1. ZnxCd1−xTe (x = 0.0625)/HgxMg1−xTe (x = 0.3125) heterostructure, (001) orientation, at the in-plane lattice constant of CdS0.125Te0.875: ML-HSE06+SOC predicted bandgap of Zn0.0625Cd0.9375Te 1.27 eV
2. Ca4PuS5 in P213: ML-r2SCAN ΘD 360 K